{"compound": "tetragonal Ba1 Ca2 Te3", "space_group": "No. 127", "method": "ML-r2SCAN", "ε_elec from r2SCAN": 5.93}
{"compound": "orthorhombic Ag1 Ba1 S2 Se1 Y1", "space_group": "No. 63", "method": "ML-r2SCAN and r2SCAN+rVV10", "high-frequency dielectric constant": 5.99}
{"compound": "triclinic C₁₂H₂₁NO", "space_group": "No. 2", "method": "ML-r2SCAN", "high-frequency dielectric constant": 2.50}
{"compound": "monoclinic Be1 O3 Zn2", "space_group": "No. 7", "method": "ML-r2SCAN", "ε_elec from r2SCAN": 3.72}
{"compound": "KLu3Ag2Cl8F4", "space_group": "P4/nbm", "method": "ML-r2SCAN", "high-frequency dielectric constant": 2.98}
{"compound": "triclinic Ba1 O16 Ra1 V6", "space_group": "No. 1", "method": "ML-HSE06", "high-frequency dielectric constant": 3.93}
{"compound": "monoclinic Mn1 O6 Sc2 Ti1", "space_group": "No. 14", "method": "ML-r2SCAN+U and HSE06", "high-frequency dielectric constant": 4.81}
{"compound": "orthorhombic HC(NH₂)₂SnF₃", "space_group": "No. 38", "method": "ML-HSE06", "high-frequency dielectric constant": 2.61}
{"compound": "triclinic Be1 F10 Fe1 Li1 Ti1", "space_group": "No. 1", "method": "ML-HSE06", "high-frequency dielectric constant": 2.19}
{"compound": "Li5Mg2GaP4", "space_group": "I-42m", "method": "ML-r2SCAN", "ε_elec from r2SCAN": 6.90}
{"compound": "orthorhombic Ba2 Gd1 O6 Pa1", "space_group": "No. 31", "method": "ML-r2SCAN", "high-frequency dielectric constant": 4.05}
{"compound": "Mg11As4Se5", "space_group": "C2/m", "method": "ML-r2SCAN and r2SCAN+rVV10", "high-frequency dielectric constant": 6.59}